# Surrogate-model predictions

When LaPd8Zn2 (P-1) is calculated with ML-r2SCAN, the incompressibility is 139 GPa.
When the CdxMg1−xTe (x = 0.1875)/MgTe heterojunction, (001) orientation, at the in-plane lattice constant of GaSb is calculated with ML-HSE06 + spin-orbit coupling (remark: this method failed a lab check), the electron barrier from the first layer into the second layer is 0.22 eV.